* Hf$_4$InSnN$_2$ (No. 187): ML-r2SCAN ε$_2$ at 0.5 eV excluding the intraband (Drude) term 43
* ordered MnPb$_2$I$_{3.6}$Cl$_{2.4}$ (No. 162): ML-r2SCAN+U+rVV10 Θ$_D$ from the first moment of the phonon DOS 177 K